Machine-learning estimates for possibly hypothetical materials (not calculations).

## SrIn2As2 (P-43m)
ML-HSE06 results
electronic permittivity: 12.5

## BeAl2O4 (P21/m)
ML-r2SCANh results
electronic permittivity: 2.90

## B₀.₄₁Hf₀.₂₉Si₀.₁₅In₀.₁₅O₁.₇₂ glass
ML-r2SCAN+rVV10 results
remark: a learned potential made the glass
density: 5.16 g/cm³

## MgSb₆TeSe₉ (Pnnm, no. 58)
ML-HSE06 results
electronic permittivity: 13.5

## AlSiTe (R3̄m, no. 166)
an ML model of an optimally tuned hybrid with spin-orbit coupling results
estimated band gap: 1.69 eV

## Ca3V2O8 (C2221)
ML-r2SCAN+U results
remark: without LO-TO splitting
highest zone-center phonon: 920 cm⁻¹

## C2/m CuAl(001) on Cmcm Sr2Ta2O7(010)
ML-r2SCAN+rVV10 with HSE06 band edges results
remark: this method failed a lab check
electron barrier: -0.04 eV

## Zr-doped Ag at 900 K
ML-r²SCAN results
free energy of segregation to grain boundaries: -0.12 eV

## Hf₂CS (Fd3̄m, no. 227), (100) slab
ML-r²SCAN results
surface energy: 1.45 J/m²

## Fe₂OCl₃ (Amm2, no. 38)
ML-HSE06 results
electronic permittivity: 4.01

## V3W3Al2 (Pmm2)
ML-r²SCAN results
estimated band gap: 0.00 eV

## amorphous Be47Al35Si18 oxide
ML-HSE06 results
remark: a learned potential made the glass
estimated gap with tail states: 5.50 eV

## Sn₂Nb (Fddd, no. 70), pair of Sn_Nb and Nb_Sn antisite defects, charge: 0
ML-r²SCAN results
energy to exchange two nearby atoms: 2.57 eV

## Na2MgNb4O8 (P21/c)
ML-r²SCAN results
shear modulus: 113 GPa

## Ge₀.₈₉Zn₀.₁₁Ox glass
ML-r²SCAN results
remark: a learned potential made the glass
formation energy: -2.07 eV/atom

## B₂PS (P3̄m1, no. 164), neutral missing P atom, P-rich conditions
ML-r2SCAN+rVV10 results
formation energy: 4.78 eV